crystal; space group; functional; elastic modulus c44 [GPa]
ScRh4Pd3; Pmmm; ML-DFT (r2SCAN); 110
tetragonal CaCu₂Sc₂; I4/mmm; ML-DFT (r2SCAN); 23
tetragonal Ge₂Ni₉Sb; P4/mmm; ML-DFT (r2SCAN); 106
hexagonal Al₃MgSi₂; P6/mmm; ML-DFT (r2SCAN); 22
monoclinic Mg(ClO₄)₂·2H₂O; C2/m; ML-r2SCAN+rVV10; 16
tetragonal Au₉Cu₉LaPd₄; P4/mmm; ML-DFT (r2SCAN); 50
La2Pt4Ga3Sn; P-4m2; ML-DFT (r2SCAN); 37
tetragonal AsGePd₅; P4/mmm; ML-DFT (r2SCAN); 49
trigonal Au₁₆Ba₃₅Sr₅Zn₈; P3m1; ML-DFT (r2SCAN); 8
tetragonal Mg₄Ru₄Y₅; I4/m; ML-DFT (r2SCAN); 38
triclinic Ca₄Cs₄H₁₃Rb; P1̄; ML-DFT (r2SCAN); 11
TaV5Cu2; P-4m2; ML-DFT (r2SCAN); 65
monoclinic Ca₆SSe₅; C2/m; ML-r2SCAN+rVV10; 47
orthorhombic Ga₄Ir; Ccce; ML-DFT (r2SCAN); 43
tetragonal SiTa₄Te₂; I4/mcm; ML-DFT (r2SCAN); 47
monoclinic Cl₇In₄Sc; C2/m; ML-r2SCAN+rVV10; 6